{"formula": "Ga7BN8", "sg": "Cm", "case": "Zn at the Ga position (Zn_{Ga})", "xc": "an ML model of the study of a defect (r2SCAN, against HSE06's band edges)", "remark": "further charges may be stable", "defect's formation energy in mid-gap, under the growth that favours it [eV]": 1.0}
{"formula": "BaCaV2O7", "sg": "Pnma", "xc": "ML-r2SCAN", "formation energy [eV/atom]": -3.0}
{"formula": "C6H9CdCl2N3O", "sg": "P-1", "xc": "ML-r2SCAN+rVV10", "mean electron effective mass [m_e]": 5}
{"formula": "V", "sg": "Im-3m", "case": "dilute Ti solute", "xc": "ML-r2SCAN", "heat of solution from its element [eV]": 0.4}